Estimated by a model fitted to DFT

formula; theory; remark; result
Ta3Al2C(100) [P4132]/ZrSi2(010) [Cmcm] interface; ML-r²SCAN+rVV10; -; ideal work of separation (W_sep) 3.91 J/m^2
CuZn(110) deposited on ThO2(110) (fluorite structure); ML-r²SCAN+rVV10; this method failed a lab check: a work of adhesion's change between two substrates; separation work 1.02 J/m^2
MnAl(001) [P4/mmm]/CuS2(100) [Pa-3] interface; ML-r²SCAN+rVV10; -; ideal work of separation (W_sep) 3.44 J/m^2
Na(110) deposited on Mo-terminated Mo3Si(001) (A15 structure); ML-r²SCAN+rVV10; this method has passed no lab check, and failed one on pairs that react; separation work 1.34 J/m^2
ScRh3(111) [Pm-3m]/Pd2Ge(11-21) [P-62m] interface; ML-r²SCAN+rVV10; -; ideal work of separation (W_sep) 3.61 J/m^2
TiSb2(101) [I4/mcm]/LaRhO3(100) [Pnma] interface; ML-r²SCAN+rVV10; this method failed a lab check: work of separation; ideal work of separation (W_sep) 2.39 J/m^2
Cr2AlC(0001) [P63/mmc]/Li2CN2(101) [I4/mmm] interface; ML-r²SCAN+rVV10; this method failed a lab check: work of separation; ideal work of separation (W_sep) 0.77 J/m^2
F-43m CuBr(111)A on P63/mmc MnTe(10-10); ML-r²SCAN+rVV10; -; ideal work of separation (W_sep) 0.84 J/m^2
MgAs4(100) [P41212]/CoAsS(010) [Pca21] interface; ML-r²SCAN+rVV10; -; ideal work of separation (W_sep) 0.44 J/m^2
Fm-3m LaS(100) on F-43m InAs(110); ML-r²SCAN+rVV10; this method failed a lab check: work of separation; ideal work of separation (W_sep) 1.13 J/m^2
Au(110) [Fm-3m]/BaZnO2(10-10) [P3121] interface; ML-r²SCAN+rVV10; this method failed a lab check: work of separation; ideal work of separation (W_sep) 1.22 J/m^2
MgO(100) [Fm-3m]/CaZrO3(100) [Pnma] interface; ML-r²SCAN+rVV10; -; ideal work of separation (W_sep) 0.76 J/m^2
YP(100) [Fm-3m]/NbN(100) [Fm-3m] interface; ML-r²SCAN+rVV10; -; ideal work of separation (W_sep) 1.3 J/m^2
WSe2(0001) [P63/mmc]/Ba2ZrO4(001) [I4/mmm] interface; ML-r²SCAN+rVV10; -; ideal work of separation (W_sep) 0.41 J/m^2
Fm-3m ZrC(100) on P63/mmc Be(10-10); ML-r²SCAN+rVV10; -; ideal work of separation (W_sep) 2.45 J/m^2
Sc2C(0001) [P-3m1]/Al(100) [Fm-3m] interface; ML-r²SCAN+rVV10; -; ideal work of separation (W_sep) 2.87 J/m^2
Ba2ZnN2(110) [I4/mmm]/CaBr2(010) [Pnnm] interface; ML-r²SCAN+rVV10; -; ideal work of separation (W_sep) 0.62 J/m^2
BaNb4O6(001) [P4/mmm]/TbAs(100) [Fm-3m] interface; ML-r²SCAN+rVV10; -; ideal work of separation (W_sep) 1.79 J/m^2
TaB2(0001) [P6/mmm]/AlAs(111)B [F-43m] interface; ML-r²SCAN+rVV10; this method failed a lab check: work of separation; ideal work of separation (W_sep) 3.38 J/m^2
W(110) deposited on Sn-terminated SrSnO3(010) (orthorhombic perovskite structure); ML-r²SCAN+rVV10; this method failed a lab check: a work of adhesion's change between two substrates; separation work 3.22 J/m^2
ZnIn2Te4(100) [I-4]/Cu2O(110) [Pn-3m] interface; ML-r²SCAN+rVV10; -; ideal work of separation (W_sep) 0.75 J/m^2
ThN(111) [Fm-3m]/Cu(111) [Fm-3m] interface; ML-r²SCAN+rVV10; -; ideal work of separation (W_sep) 3.26 J/m^2
Pm-3m LaCd(110) on R-3c LaAlO3(10-14); ML-r²SCAN+rVV10; this method failed a lab check: work of separation; ideal work of separation (W_sep) 1.81 J/m^2
Sr(001) deposited on TiSi(001) (FeB structure); ML-r²SCAN+rVV10; this method has passed no lab check, and failed one on pairs that react; separation work 1.38 J/m^2